Machine-learning estimates for materials that may not exist (not simulated directly).

Task: estimate the ML-r2SCAN result for intermetallic Nb5Ru3Al2 (001) (P4/mmm, #123).
Answer: γ_surf 2.12 J m-2

Q: What does ML-r2SCAN give for YZr3F15 (P-1)?
A: The conduction-band effective mass is 8.0 m₀.

Q: What does ML-r²SCAN+rVV10 give for the (0001) surface of FeBS3 (P321)?
A: The ionization energy is 6.02 eV.

Q: What does ML-HSE06 give for antisite O on the Sn sublattice (O_Sn) in Ga4SnO7 (gallium tin oxide) (Pc, #7) (remark: further charges may be stable)?
A: The trap level Et − Ev (0/+) is 0.80 eV.

Task: estimate the ML-r²SCAN+D3 result for amorphous Ge33Si12Se55 (remark: a learned potential made the glass).
Answer: estimated gap without tail states 1.71 eV

Task: estimate the ML-r2SCAN result for Na2NiSe2 (sodium nickel selenide) (Immm, #71).
Answer: formation energy per atom -0.87 eV atom⁻¹

Task: estimate the ML-RPBE result for SrAs2FeS5 (101) (I4/mcm, #140).
Answer: DFT-RPBE adsorption energy E_ads of O 1.05 eV

Task: estimate the ML-r2SCAN result for a-Al-Hf-Zr-Si-O (cation ratio Al:Hf:Zr:Si = 61:18:12:9) (remark: a learned potential made the glass).
Answer: static dielectric constant 11.5

Q: What does ML-r2SCAN give for NiAs4Al5 (P4/mmm, #123)?
A: The estimated bandgap energy is 0.00 eV.

Task: estimate the ML-r2SCAN result for Ga3Zn5 (Cmmm).
Answer: shear modulus 14.5 GPa

Task: estimate the ML-r²SCAN+rVV10 result for WSSe monolayer (S side down) supported on AuIn2(111).
Answer: unrelaxed work of separation W_sep 0.42 J m-2

Task: estimate the ML model of the study of adsorption in HSE06 (starting from r²SCAN's structures) result for the (210) surface plane of ScRhTe (scandium rhodium telluride) (F-43m, #216).
Answer: S adsorption energy (HSE06) -1.75 eV

Task: estimate the ML-r²SCAN+rVV10 with HSE06 band edges result for In(101)/CuNbO3(110) (remark: this method failed a lab check).
Answer: n-type barrier height 0.25 eV

Q: What does ML-r²SCAN with HSE06 band edges give for Ga on P's site in RaSi7P10 (P1) (remark: further charges may be stable)?
A: The trap level Et − Ev (0/+) is 0.61 eV.

Q: What does ML-HSE06 give for Sr2Mg3O5 (strontium magnesium oxide) (Pmmm, #47)?
A: The estimated bandgap energy is 3.93 eV.

Task: estimate the ML-HSE06 result for the (001) surface of LuYO4 (C2/c) (from the bulk band edges).
Answer: ionization energy 6.84 eV

Q: What does an ML model of the study of a defect (r²SCAN+rVV10, against HSE06's band edges) give for In incorporated on the Al sublattice (In_Al) in Al2SbAs (I-42d, #122) (remark: further charges may be stable)?
A: The E_f(defect) at EF = (EV + EC)/2 for the most favorable chemical potentials is 0.12 eV.

Q: What does ML-r2SCAN give for Y3IrGa3Ge2 (yttrium iridium gallium germanide) (P-62m, #189)?
A: The resistivity ρ at 300 K is 47 μΩ·cm.

Task: estimate the ML-r²SCAN and r²SCAN+rVV10 result for Tl2Te5 (Cc).
Answer: total (electronic + ionic) dielectric constant 67

Q: What does ML-r2SCAN give for HgCu4As2 (R-3m)?
A: The estimated bandgap energy is 0.00 eV.

Q: What does ML-r²SCAN+rVV10 with HSE06 band edges give for β-Co(100)/Bi2O2Te(101), coincidence cell 2 (remark: this method failed a lab check)?
A: The n-type barrier height is -0.56 eV.

Q: What does ML-r²SCAN with hybrid band edges give for the GaN–a-Pr0.5Sr0.5O1.07N0.12 interface (remark: a learned potential made the glass; this method failed a lab check; 4f levels left out)?
A: The conduction band offset (Pr0.5Sr0.5O1.07N0.12 relative to GaN) is 0.77 eV.

Task: estimate the ML-r2SCAN result for Dy12MgCr4Fe3S28 (P-1, #2) (remark: without LO-TO splitting).
Answer: maximum zone-center phonon frequency (no LO-TO splitting) 381 cm-1

Task: estimate the ML-r²SCAN+rVV10 result for SrMg2As2(10-11) with a Ti3Ge(110) overlayer (remark: this method failed a lab check).
Answer: work of separation (WoS) 1.34 J m-2

Q: What does ML-r²SCAN+rVV10 give for Sb2AsS2(20-1) with an orthorhombic CaSnO3(001) overlayer (remark: this method failed a lab check)?
A: The work of separation (WoS) is 0.56 J m-2.

Q: What does ML-r2SCAN give for a-Ta-Al-Y-O (cation ratio Ta:Al:Y = 74:14:12) (remark: a learned potential made the glass)?
A: The static dielectric constant is 16.6.

Q: What does ML-r2SCAN give for intermetallic Hf2CuGa3 (Pc, #7)?
A: The bulk modulus B is 135 GPa.

Q: What does ML-r²SCAN with HSE06 band edges give for S on Zn's site in CdZnS2 (Pna21) (in the growth that favours it most) (remark: further charges may be stable)?
A: The defect formation enthalpy with the Fermi energy at midgap is 2.16 eV.

Task: estimate the ML-HSE06 result for YSeI (01-12) (R-3m, #166) (from the bulk band edges).
Answer: ionization energy 6.64 eV

Task: estimate the ML-r2SCAN result for the a-SiO2/a-HfO2 heterostructure with a ternary oxide interlayer of 50 cation% Gd and 50 cation% Mg (remark: a learned potential made the glass; this method failed a lab check; the HfO2 is largely crystalline).
Answer: Vth change -0.408 V

Q: What does ML-r²SCAN with HSE06 band edges give for Co incorporated on the Hf sublattice (Co_Hf) in Er2HfS5 (erbium hafnium sulfide) (Pnma, #62) (at the chemical potential limit most favorable to the defect) (remark: further charges may be stable)?
A: The defect formation enthalpy with the Fermi energy at midgap is 1.58 eV.

Q: What does ML-PBEsol+U give for Al2Ni2O5 (aluminum nickel oxide) (C2/c, #15)?
A: The clamped-ion dielectric permittivity ε(∞) is 4.15.